Machine-learning estimates, not calculations

Within estimated r2SCAN, Sb migration by the vacancy mechanism in NiSi2 (space group Fm-3m) (fluorite-type, on Si's site, paired with a vacancy of Si) is found to have a migration energy of 1.74 eV.

Interstitial Si in the +4 charge state in GaAs (space group F-43m) (zinc-blende) was studied in estimated r2SCAN, where its energy barrier for diffusion (excluding formation) equals 1.69 eV.

Within ML-r2SCAN, interstitially diffusing Cu in the 0 charge state in Al2O3 (θ-phase) is found to have a hopping barrier for long-range diffusion of 0.17 eV.

Within surrogate r2SCAN, Pd(i), q = +3 in garnet Y3Al5O12 is found to have a hopping barrier for long-range diffusion of 1.03 eV.